bilayer of FeS by ML-r2SCAN+rVV10 (remark: this method failed a lab check) => interfacial work of separation 0.33 J/m2
amorphous Ga4Ge alloy by ML-r2SCAN+D3 (remark: a learned potential made the glass) => predicted E_gap (excl. tail states) 1.7 eV
AuSi2Te in I-42d, No. 122, migration of the tellurium vacancy, path: the easiest by ML-r2SCAN on a learned potential's paths => barrier height for migration 1.2 eV
Al14As16EuSi in I-42m, No. 121 by ML-r2SCAN => formation energy from the elements -0.6 eV per atom
film of NiTe2(0001) on ZrSiO4(100) by ML-r2SCAN+rVV10 (remark: this method failed a lab check) => separation work 0.4 J/m2
NbTa on amorphous HfO2 by ML-r2SCAN (remark: a learned potential made the glass) => ideal work of separation with unrelaxed surfaces 3.2 J/m2
LaPt2S3 in R-3m, No. 166 by ML-r2SCAN => direction-averaged phonon thermal conductivity of the isotopically pure crystal at 300 K from the Boltzmann transport equation with r2SCAN 3.2 W/(m K)
ordered inverse spinel magnesium gallate in P4_122, No. 91, Li_Mg center by ML-r2SCAN with HSE06 band edges (remark: further charges may be stable) => charge-state transition level (0/-1) referenced to the VBM 1.5 eV
amorphous Si44La41Y15 oxide by ML-r2SCAN (remark: a learned potential made the glass) => energy of formation (E_form) -3.4 eV per atom
InO9Sc3Y2 in I4/m, No. 87 by ML-optB86b-vdW => formation energy from the elements -3.4 eV per atom
lead chlorofluoride in P4/nmm, No. 129 by ML-r2SCAN+rVV10 => electron effective mass m* 0.5 m_0
Fr6Mn3S8Ti in R-3c, No. 167 by ML-HSE06 => predicted energy gap 2.5 eV